Rough figures, taken from calculations and perturbed at random

{"formula": "theta-aluminium oxide", "sg": "C2/m", "case": "Hf_Al-Hf_Al", "xc": "approximate hybrid DFT (HSE06)", "remark": "the host may rearrange around Hf_Al–Hf_Al(-2)", "binding energy (positive if they attract) (Fermi level at the conduction band's bottom) [eV]": 0.74}
{"formula": "bixbyite indium sesquioxide", "case": "Si_In-Al_In", "xc": "approximate hybrid DFT (HSE06)", "binding energy (positive if they attract) (Fermi level at the conduction band's bottom) [eV]": 0.28}
{"formula": "monoclinic zirconium oxide", "case": "F_i-C_O", "xc": "approximate hybrid DFT (HSE06)", "remark": "C_O–F_i(+3) can rearrange into a lower defect; C_O–F_i(+2) can rearrange into a lower defect; C_O–F_i can rearrange into a lower defect", "transition level above valence band (+3/+2) [eV]": 3.08}
{"formula": "4H-carborundum", "case": "migration of the Ru interstitial, +2 charge state", "xc": "approximate DFT (r2SCAN)", "migration barrier (within the (0 0 1) plane) [eV]": 3.36}
{"formula": "GaSb", "sg": "F-43m", "case": "Ti migration by the vacancy mechanism, zinc-blende, on Ga's site, paired with a vacancy of Ga, charge -2", "xc": "approximate DFT (r2SCAN)", "migration barrier (in all three dimensions) [eV]": 1.79}
{"formula": "wurtzite ZnO", "sg": "P63mc", "case": "Li on Zn's site next to a vacancy of Zn", "xc": "approximate hybrid DFT (HSE06)", "remark": "Li_Zn probably holds its hole too weakly here", "binding energy (positive if they attract) (Li_Zn(-1) + v_Zn(+1) → Li_Zn–v_Zn(0)) [eV]": 0.95}
{"formula": "beta-Ga2O3", "sg": "C2/m", "case": "Al on Ga's site next to Ca on Ga's site", "xc": "approximate hybrid DFT (HSE06)", "transition level above valence band (0/-1) [eV]": 1.17}
{"formula": "2H-aluminium nitride", "case": "Be_Al-B_Al", "xc": "approximate hybrid DFT (HSE06)", "binding energy (positive if they attract) (between neutral defects) [eV]": 0.72}